Values estimated by a neural network for possibly hypothetical materials (not simulated directly)

ML-r2SCAN gives the (010) surface of CdInAsTe (space group Pmn21) (from the bulk band edges) an ionization energy of 5.08 eV.
ML-r2SCAN+rVV10 gives the (20-1) surface of CaGe2Br6 (space group C2/m) (from the bulk band edges) an ionization energy of 6.48 eV.
ML-HSE06 predicts that the (101) surface of Zn2TeSe (space group Cm) (from the bulk band edges) has an ionization energy of 5.79 eV.
ML-r2SCAN gives the rhombohedral BiScF6(11-20) surface (space group R-3, #148) (from the bulk band edges) an ionization energy of 8.67 eV.
ML-r2SCAN+rVV10 predicts that the monoclinic SiS2(10-1) surface (space group P21, #4) (from the bulk band edges) has an ionization energy of 7.00 eV.
ML-HSE06 gives the monoclinic Na3Mg2WO6(201) surface (space group C2/m, #12) (from the bulk band edges) an ionization energy of 3.00 eV.
ML-HSE06 predicts that the monoclinic SrVAs2O8(010) surface (space group P21/c, #14) (from the bulk band edges) has an ionization energy of 8.09 eV.
ML-r2SCAN predicts that the orthorhombic CaIn2O4(010) surface (space group Pnnm, #58) (from the bulk band edges) has an ionization energy of 6.28 eV.
ML-r2SCAN gives the rhombohedral MgMnSc2O6(02-21) surface (space group R-3, #148) (from the bulk band edges) an ionization energy of 6.95 eV.
ML-r2SCAN gives the monoclinic Ca8B3P6Rh2F15(31-1) surface (space group C2/m, #12) (from the bulk band edges) an ionization energy of 4.23 eV.
ML-HSE06 gives the monoclinic Y2NaVO6(010) surface (space group Pc, #7) (from the bulk band edges) an ionization energy of 7.15 eV.
ML-HSE06 gives the orthorhombic MnF2(010) surface (space group Pbcn, #60) (from the bulk band edges) an ionization energy of 6.99 eV.